Estimates, from a fitted model

Columns: ML-estimated CTE [10⁻⁶/K]; ML-estimated thermal conductivity [W/(m K)]; ML-estimated volume per atom [Å³]
ScAu0.4Pd0.6Ge = 13.2, 10, 17.4
Dy4Fe3O12Tb = 9.1, 3.4, 12.1
Ge(MoO4)2 = 10.8, 4.0, 14.0
Sc2Ni3Te3RuO14 = 10.4, 2.0, 12.8
HoIrSb = 10.5, 9, 21
MnCl4 = 29.1, 1.5, 25
Li3TaS4 = 23.8, 2.3, 21
CaF6W = 8.3, 2.6, 17.6
Ba4ErB3O10 = 11.4, 1.6, 15.0
SmDy2NbO7 = 9.1, 0.9, 13.4
Sr(HO)2 (P-3m1) = 14.1, 8, 12.0
Fe1.92Co0.08N0.636C0.204 = 16.6, 4.7, 10.0
Hf0.82Zr0.18Fe2 = 9.7, 15, 14.5
Zn0.9Ni0.1O = 5.6, 12, 11.7
Ti6AlSb2 = 11.1, 9, 17.9
Cd2Ir2O7 = 5.7, 4.6, 11.8
Ca3PtO5 = 12.2, 2.9, 12.6
Cs2K2SiB10O19 = 19.9, 2.1, 13.1
KScP2S6 = 18.2, 1.4, 24
Ba1.99Li0.01Ge0.9Sn0.1 = 18.8, 0.51, 39
Yb2.86Sr0.14AlO6 = 8.2, 3.6, 12.5
Fe2N0.721Li0.0398C0.1192 = 17.2, 4.9, 10.0
Er2Zr2O7 = 8.8, 1.9, 13.0
Zr5O = 8.4, 6.7, 19.5